| compound | space group | case | functional | remark | ionization energy [eV] |
|---|---|---|---|---|---|
| orthorhombic BaYAgSe3 (001) surface | Cmcm | from the bulk band edges | ML-r2SCAN+rVV10 | - | 4.69 |
| Sr9Dy2Al4O18 | Cmcm | (041) surface, from the bulk band edges | ML-HSE | 4f levels left out | 5.44 |
| GeO2 | P42/mnm | (110) surface, from the bulk band edges | ML-HSE | - | 9.39 |
| tetragonal AgGaGeO4 (210) surface | I-4 | from the bulk band edges | ML-r2SCAN+rVV10 | - | 7.15 |
| Li2LaCeSe4 | P2/m | (101) surface, from the bulk band edges | ML-r2SCAN+rVV10 | - | 4.03 |
| Y2Mn(SO4)2(TeO3)2 | P312 | (10-10) surface, from the bulk band edges | ML-HSE | - | 7.82 |
| monoclinic Ba4Pa6Cd5O24 (11-2) surface | Cm | from the bulk band edges | ML-r²SCAN | - | 5.54 |
| InGeSiAs | Cc | (021) surface, from the bulk band edges | ML-HSE | - | 4.92 |
| monoclinic DyCr4MoO9 (201) surface | C2 | from the bulk band edges | ML-r2SCAN+U | 4f levels left out | 5.18 |
| rhombohedral GeZrO3 (02-21) surface | R-3 | from the bulk band edges | ML-HSE | - | 5.58 |
| monoclinic LiAlGe2P4 (010) surface | Pc | from the bulk band edges | ML-r²SCAN | - | 5.37 |
| cubic TlHgF3 (221) surface | Pm-3m | from the bulk band edges | ML-HSE | - | 7.05 |
| monoclinic Rb2BaThSe4 (001) surface | P2/m | from the bulk band edges | ML-r2SCAN+rVV10 | - | 2.35 |
| tetragonal BaHo2PdO5 (110) surface | P4/mbm | from the bulk band edges | ML-r²SCAN | 4f levels left out | 3.24 |
| tetragonal KBaScMoO6 (112) surface | P4_2/mmc | from the bulk band edges | ML-HSE | - | 6.98 |
| monoclinic Mn2AlSbO6 (001) surface | P2_1/c | from the bulk band edges | ML-HSE | - | 6.28 |